* YSc7In42Si6Rh16 in P4/mmm: ML-DFT-r2SCAN modulus of hydrostatic compression 93 GPa
* scheelite-structured SrMoO4(001) covered by In(101): ML-r2SCAN+rVV10 (remark: this method failed a lab check) work of adhesion (limited to the metal's work of cohesion) 0.380 J/m^2
* Rb2HgI2Cl2 in I4/mmm: ML-r2SCAN+rVV10 energy offset between the first and second valence bands 0.015 eV
* La2Au2Ti3 in C2/m: ML-DFT-r2SCAN localized surface plasmon resonance quality factor −ε_1/ε_2 at 633 nm 0.16